A fitted model's guesses for known or invented materials.

Crystal; Space group; Method; Result
Sc₅NbLa₆ intermetallic; #65; ML-r2SCAN; lowest plasmon excitation energy 10.8 eV
NaAc3Mn2O9; P-3m1; ML-r²SCAN+U shifted to the HSE06 gap; optical absorption edge at 1 μm⁻¹ (direct transitions only) 3.96 eV
ZrRhAl intermetallic; #62; ML-r2SCAN; interband part of Im ε(ω) at a photon energy of 0.75 eV 49.3
plutonium zirconium oxide Pu₄ZrO₁₀; #166; ML-r2SCAN; largest gap in the phonon spectrum 7 cm-1